Estimated by a model fitted to DFT

wurtzite AlN in P63mc, scandium substituting for aluminum next to substitutional yttrium on the aluminum sublattice by estimated HSE06 -> neutral-state association energy -0.06 eV
zinc-blende ZnSe, diffusing In interstitials in the +3 charge state by estimated r2SCAN -> activation energy for migration 1.27 eV
Y3Al5O12, interstitially diffusing Fe carrying total charge 0, garnet by ML-r2SCAN -> rate-limiting migration barrier 0.47 eV
monoclinic HfO2, Fe_Hf substitutional defect and Ti at a site normally held by Hf on neighbouring sites by ML-predicted HSE06 (remark: shallow levels aren't counted) -> E(-1/-2) − E_VBM 3.31 eV
3C-SiC, C on Si's site next to interstitial Ni by estimated HSE06 -> reaction energy gain for C_Si(0) + Ni_i(0) → C_Si–Ni_i(0) 0.91 eV
GeO2 in P3121, interstitial Te diffusion, α-quartz, charge +2 by ML-HSE06 -> migration enthalpy 0.88 eV
fluorite CaF2, nearest-neighbour configuration of Ni at an interstitial site and the O_F substitutional defect by ML-HSE06 (remark: shallow levels aren't counted) -> thermodynamic charge transition level (0/-1) from the valence band 6.01 eV
α-quartz SiO2 in P3221, As on O's site next to a vacancy of O by surrogate HSE06 -> binding energy of the pair in charge state +3 -0.38 eV
2H-MoS2 in P63/mmc, In on Mo's site next to N on S's site by surrogate HSE06 -> energy gain upon In_Mo(-1) + N_S(0) → In_Mo–N_S(-1) 0.26 eV
rhombohedral LaAlO3, S_O-Zr_Al pair by ML-predicted HSE06 (remark: shallow levels aren't counted) -> charge transition level (+3/+1) below the conduction band minimum 3.87 eV
β-Si3N4, nearest-neighbor pair of a Ti_Si substitution and an Ag atom occupying a Si site by ML-estimated HSE06 -> binding energy (positive if they attract) (Ag_Si(-3) + Ti_Si(0) → Ag_Si–Ti_Si(-3)) 0.41 eV
alpha-Al2O3, nearest-neighbour pair of substitutional Cu on the Al site and one Ti atom in place of a host Al atom by ML-HSE06 (remark: shallow levels aren't counted) -> transition level below conduction band (+1/0) 7.05 eV